Crystal, Symmetry, Method, Predicted energy gap [eV]
trigonal Sn9B20H42C9, No. 147, ML-hybrid DFT (HSE06), 3.2
hexagonal Cs4BaCdBr8, No. 188, ML-hybrid DFT (HSE06), 4.5
trigonal Mg2V2O7, No. 147, ML-hybrid DFT (HSE06), 4.4
trigonal In2Ti4N5, No. 164, ML-hybrid DFT (HSE06), 0.0